Approximate values: calculated results with some random noise added.

In this work, the interfacial segregation energy relative to bulk GaAs for a substitutional Zn impurity (Al or Ga site) at the AlAs/GaAs(001) interface (1.56×10¹⁴ atoms/cm²) at the approximate DFT (r2SCAN) level is about 0.02 eV.
Approximate DFT (r2SCAN) | a substitutional Zn impurity (Al or Ga site) at the Al0.25Ga0.75As/GaAs(001) interface (0.78×10¹⁴ atoms/cm²) | interfacial segregation energy relative to bulk GaAs | about 0.00 eV
We consider H (interstitial) at the boundary between the Si0.75Ge0.25 layer and the underlying Si(110) (1.19×10¹⁴ atoms/cm²) (remark: the alloy is an ordered stand-in), for which the approximate DFT (r2SCAN) interfacial segregation energy relative to bulk Si0.75Ge0.25 is 0.0 eV.
Note on Al in place of Ge at the interface of GaAs on Ge(001) (1.55×10¹⁴ per cm²): segregation energy from bulk Ge with approximate hybrid DFT (HSE06) is -0.79 eV.
With the approximate DFT (r2SCAN) functional, the interfacial segregation energy relative to bulk Si0.75Ge0.25 for Sn_Ge or Sn_Si at the Si0.75Ge0.25/Si(110) interface (1.19×10¹⁴ atoms/cm²) (remark: the alloy is an ordered stand-in) works out to about -0.03 eV.
At the approximate DFT (r2SCAN) level, the interfacial segregation energy relative to bulk GaN for As in place of N at the interface of In0.25Ga0.75N on GaN(0001) (0.71×10¹⁴ per cm²) is -0.5 eV.
Within approximate DFT (r2SCAN), the segregation energy from bulk Si for the Ge/Si(111) heterojunction with Cu incorporated interstitially at the interface (1.95×10¹⁴ atoms/cm²) (remark: another sort of site lies lower) comes to about -0.09 eV.
The approximate DFT (r2SCAN) prediction for the interfacial segregation energy relative to bulk Si0.5Ge0.5 of Sn_Ge or Sn_Si at the Si0.5Ge0.5/Si(001) interface (0.84×10¹⁴ atoms/cm²) (remark: the alloy is an ordered stand-in) is 0.0 eV.
The approximate DFT (r2SCAN) value of the interfacial segregation energy relative to bulk Si0.5Ge0.5 for B_Ge or B_Si at the Si0.5Ge0.5/Si(111) interface (0.65×10¹⁴ atoms/cm²) (remark: the alloy is an ordered stand-in) is 0.0 eV.
In this work, the segregation energy from bulk Si for As_Ge or As_Si at the Si0.5Ge0.5/Si(001) interface (0.84×10¹⁴ atoms/cm²) (remark: the alloy is an ordered stand-in) at the approximate DFT (r2SCAN) level is about 0.07 eV.
